Rough figures, taken from calculations and perturbed at random

* hexagonal GaN, Mn_Ga substitutional defect directly beside substitutional Al on the Ga site: approximate HSE06 0/-1 charge-state transition energy above the VBM 1.83 eV
* zinc-blende GaAs in F-43m, complex of Cu on the Ga site and In on the Ga site: approximate HSE06 E(0/-1) − E_VBM 0.44 eV
* beta-Ga2O3 in C2/m, Zr on Ga's site next to a vacancy of Ga: approximate HSE06 (remark: Zr_Ga–v_Ga can rearrange into a lower defect) transition level for 0/-2 relative to the VBM 1.57 eV
* α-Al2O3, O atom at an interstitial site beside interstitial H: approximate HSE06 (remark: the host may rearrange around H_i–O_i(-3)) thermodynamic -1/-3 level above the valence band 6.19 eV
* BN in F-43m, V_B defect immediately neighbouring C on the B sublattice: approximate HSE06 (0/-1) level measured from the valence band maximum 2.39 eV
* rutile SnO2, Ga_Sn substitutional defect and Zn occupying one Sn site on neighbouring sites: approximate HSE06 (remark: the host may rearrange around Ga_Sn–Zn_Sn(-1)) transition level above valence band (-1/-2) 1.43 eV
* w-AlN, nearest-neighbor pair of S at a N site and Hf replacing an Al atom: approximate HSE06 location of ε(+1/0) above the valence band edge 4.66 eV
* CaF2 in Fm-3m, V_F vacancy paired with a missing F atom: approximate HSE06 location of ε(+2/+1) above the valence band edge 5.87 eV
* monoclinic ZrO2 in P21/c, Ta_Zr-V_O pair: approximate HSE06 ε(+3/+2) − E_V 3.08 eV
* monoclinic HfO2, Sn at a Hf site paired with a Cu_i interstitial: approximate HSE06 position of the +3/+2 level above the VBM 0.57 eV
* 4H-SiC, complex of a vacant Si site and a vacant Si site at nearest-neighbour separation: approximate HSE06 (remark: v_Si–v_Si(0) can rearrange into a lower defect; v_Si–v_Si(-1) can rearrange into a lower defect; the host may rearrange around v_Si–v_Si(-1)) thermodynamic charge transition level (0/-1) from the valence band 1.94 eV
* rutile TiO2 in P42/mnm, Ga_Ti-V_O pair: approximate HSE06 (remark: sensitive to the host's soft mode) +2/+1 ionization level above the VBM 0.2 eV